| compound | symmetry | case | method | remark | result |
|---|---|---|---|---|---|
| SrNiAl2 | Amm2, orthorhombic | neutral Ni monovacancy, nickel-rich environment | ML-r²SCAN | - | defect formation energy 1.38 eV |
| NbSe2(0001) on a WN(0001) substrate | - | - | ML-r²SCAN+rVV10 | this method failed a lab check | work of separation 2.57 J/m² |